Calculated results with some random noise added

1. Ga2O3 [C2/m], Cu migration by the interstitial mechanism, β-phase, charge +2, unpaired electrons: 1: approximate HSE [0 1 0] migration barrier 0.68 eV
2. cubic Y2O3 [Ia-3], Hf on Y's site next to N on O's site: approximate HSE binding energy of the complex ((Hf_Y-N_O)× formed from Hf_Y• + N_O′, positive means attraction) 0.67 eV
3. α-Al2O3 [R-3c], Cl on O's site next to Si on Al's site: approximate HSE (remark: Cl_O–Si_Al(-2) has rearranged away from the named sites; the host may rearrange around Cl_O–Si_Al(-2)) charge-state transition level (-/2-) referenced to the VBM 7.77 eV
4. α-quartz SiO2, carbon atom occupying an oxygen lattice site next to a carbon atom occupying a silicon lattice site: approximate HSE binding energy of the complex ((C_O-C_Si)•• formed from C_O•• + C_Si×, positive means attraction) 4.21 eV
5. MgO, copper diffusing interstitially, singly positive: approximate r²SCAN 3D migration energy barrier Em 0.41 eV
6. monoclinic ZrO2, gallium atom occupying a zirconium lattice site next to a niobium atom occupying a zirconium lattice site: approximate HSE charge-state transition level (0/-) referenced to the VBM 3.84 eV
7. diamond cubic Si [Fd-3m], P on Si's site next to Sb on Si's site: approximate HSE charge-state transition level (2+/+) referenced to the VBM 0.67 eV
8. GaN, aluminum atom occupying a gallium lattice site next to a carbon atom occupying a gallium lattice site: approximate HSE binding energy of the complex (neutral defects, positive means attraction) -0.13 eV